Approximate values from a learned model.

At the ML-r²SCAN level, amorphous Al54Sc23Ta23 oxide (remark: a learned potential made the glass) shows a formation energy of -3.19 eV/atom.

According to ML-RPBE, Ti4MgC2N3(0001) surface in R-3m has a DFT (RPBE) adsorption energy for C* of 3.05 eV.

According to ML-r²SCAN, CaLi8Sr7N8(10-14) surface in R-3m has a surface energy γ of 0.68 J m⁻².

At the ML-r²SCAN level, RhNiZrSc in F-43m shows an estimated Eg of 0.00 eV.

At the ML-HSE level, FeSi2P4 in Cm shows an estimated Eg of 1.44 eV.

According to ML-r²SCAN, NiLaSb2(101) surface in P4/nmm has a surface energy γ of 0.77 J m⁻².

At the ML-r²SCAN level, Ag4TeS5(001) surface in I4/m shows an energy of hydrogen adsorption with the regularized-restored SCAN (r²SCAN) functional of -0.14 eV.

At the ML-r²SCAN level, Ga2Mn28Mg7S38 in R-3m shows a CBM effective mass of 1.05 mₑ.